YMo2SiC (Cmcm) by ML-r2SCAN, quasi-harmonic to first order → mean linear thermal expansion coefficient at 300 K from r2SCAN 6.1 ppm/K
monoclinic BiCuO<sub>2</sub> (P2<sub>1</sub>/m), Fe substitutional on Cu by ML-DD-RSH-CAM (remark: further charges may be stable) → E(0/+) - E<sub>VBM</sub> 2.26 eV
glassy As<sub>17</sub>S<sub>35</sub>Se<sub>36</sub>Te<sub>12</sub> by ML-r2SCAN+D3 (remark: a learned potential made the glass) → ΔE<sub>f</sub> 0.05 eV atom⁻¹
glassy S<sub>30</sub>Sb<sub>44</sub>Se<sub>26</sub> by ML-r2SCAN+rVV10 (remark: a learned potential made the glass) → volumetric mass density 4.73 g/cm3
glassy La<sub>0.59</sub>Hf<sub>0.24</sub>Ti<sub>0.17</sub>O<sub>1.705</sub> by ML-r2SCAN+rVV10 (remark: a learned potential made the glass) → energy of formation -3.71 eV atom⁻¹
interface of LaScO<sub>3</sub> with Y<sub>0.5</sub>Bi<sub>0.5</sub>ScO<sub>3</sub>, coherently strained to (001)-oriented PbHfO<sub>3</sub> by an ML model of a dielectric-dependent hybrid + spin-orbit coupling (remark: this method failed a lab check) → band offset CBM(Y<sub>0.5</sub>Bi<sub>0.5</sub>ScO<sub>3</sub>) − CBM(LaScO<sub>3</sub>) -1.24 eV
V solute in Al at 800 K by ML-r2SCAN meta-GGA → grain-boundary segregation free energy ΔG<sub>seg</sub> -0.22 eV
TiC(100) with a HfH<sub>2</sub>(112) overlayer by ML-r2SCAN+rVV10 (remark: this method failed a lab check) → ideal work of separation 2.91 J m⁻²
HfTaPt4 (C2/m) by ML-r2SCAN meta-GGA → shear modulus G 86 GPa
Ca4Sb2AsS (P2/m) by ML-r2SCAN meta-GGA → formation enthalpy -1.43 eV atom⁻¹
Fe(110)/LiF(001) stack by ML-r2SCAN+rVV10 (remark: this method failed a lab check) → ideal work of separation 0.40 J m⁻²
Ca2LaNbO6 (R3), (10-11) surface, from the bulk band edges by ML-HSE06 hybrid DFT → ionization energy 5.37 eV
Tm10In3Sb3 (P-62m), neutral Sb vacancy, Sb-rich by ML-r2SCAN+rVV10 → formation enthalpy 4.64 eV
interface between Er<sub>5</sub>Si<sub>3</sub> and GaN(000-1) by ML-r2SCAN with HSE06 band edges (remark: this method failed a lab check; 4f levels left out) → electron injection barrier 0.54 eV
HfIr (Pm-3m), (211) surface by ML-r2SCAN meta-GGA → surface formation energy 1.60 J m⁻²
monoclinic Y<sub>2</sub>OsO<sub>3</sub> (Cm), (0 0 1) surface plane by ML-r2SCAN meta-GGA → surface formation energy 1.21 J m⁻²
BiSc(BO3)2 (R-3), Pb on Bi's site, in the growth that favours it most by ML-r2SCAN with HSE06 band edges (remark: further charges may be stable) → formation energy with the Fermi level at midgap -0.26 eV
monoclinic lithium oxide (Pm) by ML-r2SCAN meta-GGA → electronic dielectric permittivity ε<sub>el</sub> (r2SCAN meta-GGA) 2.80
glassy Si<sub>0.77</sub>La<sub>0.23</sub>O<sub>1.885</sub> by ML-HSE06 hybrid DFT (remark: a learned potential made the glass) → predicted band gap including tail states 5.83 eV
LaZn on ZnS(001) by ML-r2SCAN with HSE06 band edges (remark: this method failed a lab check) → electron injection barrier 0.70 eV
Ca9Zn2Fe3Sb3O23 (C2/c) by ML-r2SCAN meta-GGA (remark: without LO-TO splitting) → ω<sub>max</sub>(Γ) 751 cm⁻¹
Y2Zn3 (Cmcm) by ML-r2SCAN meta-GGA → shear modulus G 35.9 GPa
monoclinic ScTa<sub>9</sub>N<sub>12</sub> (C2/m), (1 0 -2) surface plane by ML-r2SCAN meta-GGA → workfunction 3.13 eV
Nb<sub>3</sub>Au(111) deposited on MgO(100) by ML-r2SCAN+rVV10 with HSE06 band edges (remark: this method failed a lab check) → electron injection barrier 2.45 eV
rhombohedral RbTaCl<sub>6</sub> (R-3), (0001) surface plane by ML-r2SCAN+rVV10 → surface formation energy 0.15 J m⁻²
amorphous Si48Mg44Al8 oxide by ML-r2SCAN meta-GGA (remark: a learned potential made the glass) → ΔE<sub>f</sub> -2.94 eV atom⁻¹
rhombohedral RbCrGeSe<sub>2</sub>S<sub>2</sub> (R3), Rb-on-Ge antisite defect by ML-r2SCAN with HSE06 band edges (remark: further charges may be stable) → E(0/+) - E<sub>VBM</sub> 0.63 eV
P6222 CrSi2(10-10) on Fm-3m TiC(100), fit 2 by ML-r2SCAN+rVV10 (remark: this method failed a lab check) → ideal work of separation 2.87 J m⁻²
monoclinic VNi<sub>4</sub>P<sub>16</sub> (C2/c) by ML-r2SCAN+rVV10 → bulk modulus B<sub>0</sub> 132 GPa
Li2SiTeO6 (R3) by ML-r2SCAN meta-GGA → hole effective mass 6.7 m₀
orthorhombic CaPtInGa (Cmc2<sub>1</sub>) by ML-r2SCAN meta-GGA → plasma energy 4.89 eV
Ca2GaF7 (Pnma) by ML-r2SCAN meta-GGA → m<sub>e</sub>* 0.63 m₀